Estimates for ideal, clean interfaces

With ML-estimated r2SCAN+rVV10, we obtain for BaNb₄O₆(100) (P4/mmm) on top of SiO₂(100) (P4₁2₁2) (remark: this method failed a lab check: work of separation) a work of separation of 2.72 J/m².

Calculations on NaMgAs(001) (P4/nmm) on top of PdP₂O₆(010) (Pmna) with ML-estimated r2SCAN+rVV10 yield a work of separation of 0.96 J/m².